Neural-network predictions:

Li12La2Sb3As3 (P2/c), neutral As vacancy, As-rich / ML-DFT (r2SCAN) / formation energy: 3.9 eV
CaCl₂F₈ (C2/m, monoclinic) / ML-DFT (r2SCAN) / static dielectric constant: 7
CdSiAsP (Cc), Mo on As's site / ML-DD-RSH-CAM (remark: further charges may be stable) / transition level above valence band (0/-1): 1.2 eV
Li₆ZnGa₈Te₁₀Se₆ (P1̄, triclinic) / ML-DFT (r2SCAN) / estimated band gap: 2.0 eV
Se (P6₃/mmc, hexagonal), dilute Sr solute / ML-DFT (r2SCAN) / heat of solution from its element: -2.7 eV
interface of Al₀.₅₆₂₅Ga₀.₄₃₇₅P₀.₆₈₇₅Sb₀.₃₁₂₅ with In₀.₅₆₂₅Al₀.₄₃₇₅As₀.₆₈₇₅P₀.₃₁₂₅, pseudomorphic on Zn₀.₆₂₅Cd₀.₃₇₅Se(001) / ML-HSE06 + spin-orbit coupling (remark: this method failed a lab check) / electron barrier from the first layer into the second: 0.0 eV
AgHgVO₄(101̄) surface (P2₁/c, monoclinic) / ML-DFT (r2SCAN) / surface energy: 0.4 J/m²
Y₅AgIr₄ (P4/mmm, tetragonal) / ML-DFT (r2SCAN) / shear modulus: 41 GPa
CdTa₆P₄ (Pmm2, orthorhombic) / ML-DFT (r2SCAN) / plasma frequency: 2.5 eV
Th₈Ti(120) surface (Pnnm, orthorhombic) / ML-DFT (r2SCAN) / surface energy: 1.2 J/m²
crystalline NbAlC₂/a-Al₂O₃, with 4.5 O/nm² at the interface / ML-DFT (r2SCAN) (remark: a learned potential made the glass; this method failed a lab check) / effective work function: 4.0 eV
Dy₂Ge₂O₇ pyrochlore / ML-DFT (r2SCAN) / static dielectric constant: 17
MnPtZn2 (Cmcm), (010) surface / ML-DFT (r2SCAN) / work function: 4.2 eV
SrAgOI (Pca2₁, orthorhombic) / ML-DFT (r2SCAN) / mean lattice thermal conductivity with one isotope of each element at 300 K by the Boltzmann equation in r2SCAN: 0.7 W/(m K)
Ge₅₁Se₂₁Te₂₈ glass / ML-r²SCAN with HSE06's shift (remark: a learned potential made the glass; this method failed a lab check) / estimated Tauc gap: 0.5 eV
glassy W₇₄Cu₁₈K₈ / ML-DFT (r2SCAN) (remark: a learned potential made the glass) / density: 14.6 g/cm³